# Machine-learning estimates for known or invented materials

1. hafnium barium oxide glass (Ba/(Hf+Ba) = 0.13): ML-r2SCAN+rVV10 (remark: a learned potential made the glass) density 8.75 g/cm³
2. Na2K2SeS [C2]: ML-r2SCAN shear modulus 12.2 GPa
3. Ca5Ge3 on GaP(001): ML-r2SCAN interface energy -0.33 J/m²
4. amorphous Zn13Te40S43Se4: ML-r2SCAN+rVV10 (remark: a learned potential made the glass) formation energy -0.08 eV/atom
5. Ag3Sr on amorphous ZrO2 with 2 O/nm² between them: ML-r2SCAN (remark: a learned potential made the glass; this method failed a lab check) effective work function 3.78 eV
6. MgV7Ge2Ir [Immm]: ML-r2SCAN (remark: without LO-TO splitting) highest zone-center phonon frequency 356 cm⁻¹
7. Ba6Lu8TeS2O26 [P4]: ML-r2SCAN electronic permittivity 3.94
8. In4MgSc3 [I4/mmm]: ML-r2SCAN+rVV10 formation energy -0.48 eV per atom